Machine-learning estimates for real and hypothetical materials:

ML-r²SCAN run on orthorhombic Pt2NiCo3 [#65] finished: R(650 nm) = 66.8 %
ML-r²SCAN run on monoclinic Cu2Pt3Sc2 [#12] finished: R(650 nm) = 54.5 %